Approximate values from a learned model for possibly hypothetical materials (not calculations)

## zirconium silicon selenide/1L MoSSe (Se side down) contact
ML-r2SCAN+rVV10 with HSE06 band edges results
remark: this method failed a lab check
electron barrier: 1.35 eV

## molybdenum disilicide (110)/1L antimony telluride contact
ML-r2SCAN+rVV10 with HSE06 band edges results
remark: this method failed a lab check
electron barrier: -0.24 eV

## thallium(0001)/1L bismuth oxychloride contact
ML-r2SCAN+rVV10 with HSE06 band edges results
remark: this method failed a lab check
electron barrier: -0.42 eV

## 1T-TaS$_2$/1L bismuth oxychloride contact
ML-r2SCAN+rVV10 with HSE06 band edges results
remark: this method failed a lab check
electron barrier: 0.62 eV

## rhodium ditelluride/1L α-In$_2$Se$_3$ (tetrahedral indium down) contact
ML-r2SCAN+rVV10 with HSE06 band edges results
remark: this method failed a lab check
electron barrier: 0.99 eV

## titanium diselenide/1L platinum disulfide contact
ML-r2SCAN+rVV10 with HSE06 band edges results
remark: this method failed a lab check
electron barrier: 1.18 eV

## Td-MoTe$_2$/1L gallium telluride contact
ML-r2SCAN+rVV10 with HSE06 band edges results
remark: this method failed a lab check
electron barrier: 1.21 eV

## ruthenium(11$\bar{2}$0)/1L phosphorene contact
ML-r2SCAN+rVV10 with HSE06 band edges results
remark: this method failed a lab check
electron barrier: 0.68 eV

## nickel(110)/1L zirconium nitride chloride contact
ML-r2SCAN+rVV10 with HSE06 band edges results
remark: this method failed a lab check
electron barrier: 0.00 eV

## thallium(10$\bar{1}$0)/1L tin disulfide contact
ML-r2SCAN+rVV10 with HSE06 band edges results
remark: this method failed a lab check
electron barrier: 0.16 eV

## dicalcium nitride/1L indium monoselenide contact
ML-r2SCAN+rVV10 with HSE06 band edges results
remark: this method failed a lab check
electron barrier: 0.37 eV

## monolayer α-In2Se3 (tetrahedral In down) on Ni(111)
ML-r2SCAN+rVV10 with HSE06 band edges results
remark: this method failed a lab check
electron barrier: 0.25 eV

## nickel disilicide (111)/1L lead iodide contact
ML-r2SCAN+rVV10 with HSE06 band edges results
remark: this method failed a lab check
electron barrier: 0.23 eV

## molybdenum(111)/1L platinum disulfide contact
ML-r2SCAN+rVV10 with HSE06 band edges results
remark: this method failed a lab check
electron barrier: 1.74 eV

## monolayer ZrS3 on Al(111)
ML-r2SCAN+rVV10 with HSE06 band edges results
remark: this method failed a lab check
electron barrier: 0.08 eV

## zirconium silicon telluride/1L tin diselenide contact
ML-r2SCAN+rVV10 with HSE06 band edges results
remark: this method failed a lab check
electron barrier: 0.24 eV

## monolayer PtTe2 on HfTe2
ML-r2SCAN+rVV10 with HSE06 band edges results
remark: this method failed a lab check
electron barrier: 0.85 eV

## tantalum carbide (100)/1L hafnium diselenide contact
ML-r2SCAN+rVV10 with HSE06 band edges results
remark: this method failed a lab check
electron barrier: 0.19 eV

## graphite/1L tungsten disulfide contact
ML-r2SCAN+rVV10 with HSE06 band edges results
remark: this method failed a lab check
electron barrier: 0.71 eV

## niobium carbide (100)/1L α-In$_2$Se$_3$ (octahedral indium down) contact
ML-r2SCAN+rVV10 with HSE06 band edges results
remark: this method failed a lab check
electron barrier: -0.53 eV

## monolayer h-BN on Pd(100)
ML-r2SCAN+rVV10 with HSE06 band edges results
remark: this method failed a lab check
electron barrier: 2.88 eV

## vanadium disulfide/1L tin disulfide contact
ML-r2SCAN+rVV10 with HSE06 band edges results
remark: this method failed a lab check
electron barrier: 0.61 eV

## platinum(100)/1L bismuth oxychloride contact
ML-r2SCAN+rVV10 with HSE06 band edges results
remark: this method failed a lab check
electron barrier: 0.16 eV

## monolayer SnSe on Sn(100)
ML-r2SCAN+rVV10 with HSE06 band edges results
remark: this method failed a lab check
electron barrier: 0.72 eV